Estimates from a network trained on simulations for known or invented materials (not calculations)

Q: What does ML-r2SCAN+rVV10 with HSE06 band edges give for a Fm-3m CaO(100)/R-3m SrNiF6(11-20) junction?
A: The valence band offset Ev(film) − Ev(substrate) is 2.6 eV.

Q: What does ML-r2SCAN+rVV10 with HSE06 band edges give for a Pbcn CaNb2O6(100)/F-43m GaAs(110) junction?
A: The valence band offset Ev(film) − Ev(substrate) is -2.1 eV.

Task: estimate the ML-r2SCAN+rVV10 with HSE06 band edges result for P42/mnm SnO2(101) on P213 ZrOS(110).
Answer: valence band offset Ev(film) − Ev(substrate) -1.5 eV

Task: estimate the ML-r2SCAN+rVV10 with HSE06 band edges result for a Fm-3m NaBr(100)/I4/mcm BaTe2(100) junction.
Answer: valence band offset Ev(film) − Ev(substrate) -3.2 eV

Task: estimate the ML-r2SCAN+rVV10 with HSE06 band edges result for a Fm-3m PbS(110)/P42/mnm MgF2(101) junction, coincidence cell 2.
Answer: valence band offset Ev(film) − Ev(substrate) 5.6 eV

Q: What does ML-r2SCAN+rVV10 with HSE06 band edges give for Pnma MgB4(100) on Fd-3m La2Hf2O7(110)?
A: The valence band offset Ev(film) − Ev(substrate) is 4.5 eV.

Task: estimate the ML-r2SCAN+rVV10 with HSE06 band edges result for a P21/m In6S7(100)/R-3m CuAlO2(01-12) junction.
Answer: valence band offset Ev(film) − Ev(substrate) 1.0 eV

Task: estimate the ML-r2SCAN+rVV10 with HSE06 band edges result for Fd-3m Ca2Ta2O7(110) on R-3c Al2O3(0001).
Answer: valence band offset Ev(film) − Ev(substrate) 1.4 eV

Q: What does ML-r2SCAN+rVV10 with HSE06 band edges give for a P-4m2 InGaAs2(112) [zincblende (110)]/P63/mmc Al5C3N(0001) junction?
A: The valence band offset Ev(film) − Ev(substrate) is 0.4 eV.

Task: estimate the ML-r2SCAN+rVV10 with HSE06 band edges result for an I222 Ag2BaSnS4(001)/P-3m1 Ac2O3(0001) junction, coincidence cell 2.
Answer: valence band offset Ev(film) − Ev(substrate) 1.5 eV

Task: estimate the ML-r2SCAN+rVV10 with HSE06 band edges result for a Pnma BaI2(100)/P-3m1 Ge2Sb2Te5(0001) junction.
Answer: valence band offset Ev(film) − Ev(substrate) -2.2 eV

Task: estimate the ML-r2SCAN+rVV10 with HSE06 band edges result for Cmcm Ca3VN3(001) on P-4m2 HgCdTe2(100) [zincblende (110)].
Answer: valence band offset Ev(film) − Ev(substrate) -0.1 eV

Task: estimate the ML-r2SCAN+rVV10 with HSE06 band edges result for P-4m2 InGaP2(100) [zincblende (110)] on F-43m SiC(110).
Answer: valence band offset Ev(film) − Ev(substrate) 0.9 eV

Q: What does ML-r2SCAN+rVV10 with HSE06 band edges give for Pmc21 ScAlN2(010) [wurtzite (10-10)] on P-3m1 CaMg2As2(0001)?
A: The valence band offset Ev(film) − Ev(substrate) is -1.5 eV.

Q: What does ML-r2SCAN+rVV10 with HSE06 band edges give for a Fdd2 PtF4(100)/P212121 BaGeO3(001) junction?
A: The valence band offset Ev(film) − Ev(substrate) is -0.7 eV.

Q: What does ML-r2SCAN+rVV10 with HSE06 band edges give for Cmc21 Bi2GeO5(110) on F-43m GaAs(110), fit 2?
A: The valence band offset Ev(film) − Ev(substrate) is -2.6 eV.

Task: estimate the ML-r2SCAN+rVV10 with HSE06 band edges result for a P2/c ScNbO4(010)/F-43m GaSb(111)A junction.
Answer: valence band offset Ev(film) − Ev(substrate) -4.4 eV

Q: What does ML-r2SCAN+rVV10 with HSE06 band edges give for a R-3m RbNdO2(0001)/R3c BiFeO3(11-20) junction (remark: 4f levels left out)?
A: The valence band offset Ev(film) − Ev(substrate) is 1.9 eV.

Task: estimate the ML-r2SCAN+rVV10 with HSE06 band edges result for a C2/m MgMoO4(110)/Fdd2 Au2O3(010) junction.
Answer: valence band offset Ev(film) − Ev(substrate) -1.2 eV

Task: estimate the ML-r2SCAN+rVV10 with HSE06 band edges result for F-43m TiNiSn(110) on Pm-3m BaSnO3(100).
Answer: valence band offset Ev(film) − Ev(substrate) 2.8 eV

Q: What does ML-r2SCAN+rVV10 with HSE06 band edges give for a Fd-3m MgAl2O4(111)/Pnnm RuP2(010) junction?
A: The valence band offset Ev(film) − Ev(substrate) is -2.1 eV.

Q: What does ML-r2SCAN+rVV10 with HSE06 band edges give for a Pmc21 AlGaN2(100) [wurtzite (11-20)]/Fd-3m Si(100) junction, coincidence cell 2?
A: The valence band offset Ev(film) − Ev(substrate) is -2.3 eV.

Task: estimate the ML-r2SCAN+rVV10 with HSE06 band edges result for a Pnma BaCu2S2(100)/I4/mmm SrO2(001) junction.
Answer: valence band offset Ev(film) − Ev(substrate) 2.2 eV

Q: What does ML-r2SCAN+rVV10 with HSE06 band edges give for a Pm-3m K3OI(100)/Fm-3m CaS(100) junction?
A: The valence band offset Ev(film) − Ev(substrate) is 0.1 eV.

Q: What does ML-r2SCAN+rVV10 with HSE06 band edges give for a R-3m Sr2NBr(10-14)/I-43d Bi4Ge3O12(110) junction?
A: The valence band offset Ev(film) − Ev(substrate) is 2.0 eV.

Task: estimate the ML-r2SCAN+rVV10 with HSE06 band edges result for a Fd-3m Ca2Nb2O7(110)/Fm-3m CsF(110) junction.
Answer: valence band offset Ev(film) − Ev(substrate) 2.2 eV

Task: estimate the ML-r2SCAN+rVV10 with HSE06 band edges result for P42/mnm TiO2(101) on P21/c La2SiO5(100).
Answer: valence band offset Ev(film) − Ev(substrate) 0.6 eV

Q: What does ML-r2SCAN+rVV10 with HSE06 band edges give for Pnma Ca3AsN(100) on P-4m2 InGaP2(001) [zincblende (100)]?
A: The valence band offset Ev(film) − Ev(substrate) is 0.2 eV.

Q: What does ML-r2SCAN+rVV10 with HSE06 band edges give for a P4/mmm Ca3BN3(110)/Cmce P(010) junction?
A: The valence band offset Ev(film) − Ev(substrate) is -0.1 eV.

Q: What does ML-r2SCAN+rVV10 with HSE06 band edges give for Pbcm PbO(100) on Fm-3m MgSe(100)?
A: The valence band offset Ev(film) − Ev(substrate) is -0.2 eV.

Task: estimate the ML-r2SCAN+rVV10 with HSE06 band edges result for a Fm-3m Rb2Se(110)/F-43m GaAs(100) junction, coincidence cell 2.
Answer: valence band offset Ev(film) − Ev(substrate) -1.1 eV

Task: estimate the ML-r2SCAN+rVV10 with HSE06 band edges result for P42/mnm MgF2(110) on P41212 SiO2(100).
Answer: valence band offset Ev(film) − Ev(substrate) -1.7 eV